Task: estimate the ML-DFT-r2SCAN result for Be6SiC4 (R3m).
Answer: effective mass of holes 0.6 mₑ

Q: What does ML-r²SCAN+rVV10 with HSE06 band edges give for a monoclinic Y2SiO5(20-1)/chalcopyrite CaGeN2(100) junction?
A: The VBM of Y2SiO5 relative to CaGeN2 is -2.1 eV.